We used a machine-learned model to estimate what the named method would give for every value below; these are not calculations or measurements. Some random noise has been added.

What does ML-HSE06 give for the pair binding energy of the nearest-neighbour pair of the Nb_B substitutional defect and the Ru_B substitutional defect in zinc-blende BAs (remark: all defects neutral)? about 1.1 eV.
The short answer is that the ML-HSE06 neutral-pair binding energy (positive when the pair is more stable than its separate neutral parts) for interstitial Fe directly beside a single H interstitial in In2O3 is 0.4 eV.
Question: For interstitial vanadium next to the Zn_Y substitutional defect in Y2O3, what is the neutral-pair binding energy (positive when the pair is more stable than its separate neutral parts) in ML-HSE06? Answer: 5.4 eV.
Going by ML-r2SCAN+rVV10, the separation energy per unit area (after relaxation, impurity kept on the side that minimizes the energy) for a layer of Au(111) on a substrate of A-type sesquioxide-type La2O3(0001) with 4.3 atoms of F per square nanometre sandwiched between them (remark: this method failed a lab check: a work of adhesion's change between two substrates) should be about 0.9 J/m2.
What does ML-HSE06 give for the pair stabilization energy (energy saved by combining two neutral defects into a neutral complex) of a defect pair in rutile SnO2 with the In-on-Sn substitution next to B at an interstitial site? 3.2 eV.
For a system consisting of one Ru atom in place of a host W atom next to a single Si atom replacing S in bulk 2H-WS2 (remark: all defects neutral), the ML-HSE06 pairwise binding energy is 1.29 eV.
What does ML-r2SCAN give for the relaxed work of separation of the interface between Au(001) and Al-ended Nb2AlC(0001) (211 MAX structure) containing H at 12.0 atoms per nm² (remark: not checked against measurements)? about 1.1 J/m².
ML-r2SCAN | the Au(001)/Sc2O3(110) (bixbyite structure) interface with Mg at an areal density of 12.5 nm^-2 (remark: not checked against measurements) | work of adhesion (energy per area to part the interface into relaxed surfaces, leaving the impurity where the energy is lower) | about 1.5 J/m²
Method: ML-HSE06; property: neutral-pair binding energy (positive when the pair is more stable than its separate neutral parts); structure: Se on the O sublattice immediately neighbouring Y at a site normally held by Ti in TiO2 (I41/amd); value: 0.4 eV.
Going by ML-HSE06, the neutral-pair binding energy (positive when the pair is more stable than its separate neutral parts) for the 1NN complex of one Ti atom in an interstitial position with B on the Zn sublattice in zinc-blende ZnTe should be 2.0 eV.
Property: binding energy (separated minus paired, all defects neutral); system: As on the O sublattice paired with substitutional Ca on the Sr site at nearest-neighbour distance in tetragonal SrTiO3; ML-HSE06 value: about 0.0 eV.
Here the relaxed adhesion energy (work per area to split the interface, minimized over which surface keeps the impurity) for the Ni(001)/LiTaO3(11-20) (lithium niobate structure) boundary decorated with F at a coverage of 3/4 ML (remark: this method failed a lab check: a work of adhesion's change between two substrates) is given by ML-r2SCAN+rVV10 as 1.0 J/m².
Note that the ML-HSE06 defect binding energy (pair and separate parts all uncharged, positive means bound) for a single Ru interstitial directly beside substitutional Y on the Si site in SiGe, ordered as zinc blende (the real alloy is random) is 2.32 eV.
For the Ag(111)-on-GeO2(101) (rutile structure) interface carrying 1.08 ML of H (remark: not checked against measurements), the work of separation (relaxed, with the impurity staying on whichever surface gives the lower energy) at the ML-r2SCAN level of theory is 0.59 J/m2.
Evaluating the relaxed separation work for an interface holding a sheet density of 3.3e14 S atoms per cm² between Sn(100) and wolframite-type ZnWO4(010) (remark: this method failed a lab check: a work of adhesion's change between two substrates) with ML-r2SCAN+rVV10 gives about 0.58 J/m2.
Applied to one Ta atom in an interstitial position located at the Ge(001)/Y2Au (relaxed from COD 2018284) boundary (remark: an idealized interface), ML-r2SCAN gives the dopant segregation energy (positive if the dopant prefers the semiconductor interior to every interface site) as -2.3 eV.
In the case of Al(001) in contact with ZrO2(100) (polar orthorhombic hafnia structure) across an interface containing P impurities at 6.8e14 cm⁻² (remark: this method failed a lab check: a work of adhesion's change between two substrates), the work of separation after relaxation from ML-r2SCAN+rVV10 is 0.79 J/m².
What does ML-HSE06 give for the sequential binding energy (energy with which the preformed neutral cluster holds one further neutral interstitial) of the Nb_i defect bound to a monovacancy with two Se substituted in its first shell in silicon? about 2.3 eV.
